Estimates for ideal, clean interfaces

Task: estimate the ML-r2SCAN+rVV10 result for CuAu3 (110) on a Ti5Se4 (100) substrate.
Answer: ideal work of separation 1.6 J m-2

Q: What does ML-r2SCAN+rVV10 give for K2O (111) on a KTbS2 (0001) substrate?
A: The ideal work of separation is 0.7 J m-2.

Q: What does ML-r2SCAN+rVV10 give for Ba2Nb5O9 (001) on a BaO (100) substrate (remark: this method failed a lab check: work of separation)?
A: The ideal work of separation is 1.6 J m-2.

Task: estimate the ML-r2SCAN+rVV10 result for GaP (110) on a SrCN2 (01-12) substrate.
Answer: ideal work of separation 1 J m-2